Approximate values from a learned model for materials that may not exist.

With ML-r2SCAN meta-GGA, we obtain for tetragonal Sr4As2O (space group I4/mmm) an ion-clamped dielectric constant (r²SCAN) of 6.70. With ML-HSE06 hybrid DFT, we obtain for orthorhombic Al2Ca2O5 (space group Ima2) a high-frequency dielectric constant of 3.10. With ML-r2SCAN meta-GGA, we obtain for tetragonal MgZnO2 (space group I-42d) an ion-clamped dielectric constant (r²SCAN) of 3.40. Calculations on tetragonal AlLiSiSe4 (space group I-4) with ML-HSE06 hybrid DFT yield a high-frequency dielectric constant of 4.98. With ML-r2SCAN meta-GGA, we obtain for C10H7F2MnO2 (space group P-1) an ion-clamped dielectric constant (r²SCAN) of 2.83. Calculations on KNaLiAs (space group P-3m1) with ML-HSE06, on the structure from r2SCANh yield an optical dielectric constant ε_∞ calculated with HSE06 of 5.64. With ML-r2SCAN0, we obtain for tetragonal HfTm2O5 (space group P-4m2) a high-frequency dielectric constant of 3.41. Calculations on monoclinic AlSrSiN3 (space group C2/c) with ML-r2SCAN meta-GGA yield a high-frequency dielectric constant of 4.55.